Estimated by a model fitted to DFT

{"compound": "gallium nitride (GaN)", "system": "Sn dopant on a Ga site adjacent to a Cu interstitial", "method": "ML-hybrid DFT (HSE06)", "association energy (neutral defects, positive if bound) [eV]": 0.93}
{"compound": "silicon (Si)", "system": "Cdᵢ diffusion, net charge 0", "method": "ML-predicted DFT (r2SCAN)", "migration barrier [eV]": 0.76}
{"compound": "cubic diamond (carbon)", "system": "substitutional Be atom adjacent to a K interstitial", "method": "estimated hybrid DFT (HSE06)", "association energy (Be_{C}⁻² + Kᵢ⁺¹ -> (Be_{C}-Kᵢ)⁻¹, positive if bound) [eV]": 3.01}
{"compound": "monoclinic hafnium oxide", "space_group": "P2₁/c", "system": "Y dopant on a Hf site adjacent to a N interstitial", "method": "surrogate hybrid DFT (HSE06)", "remark": "shallow levels aren't counted", "trap level Et − Ev (-2/-1) [eV]": 2.86}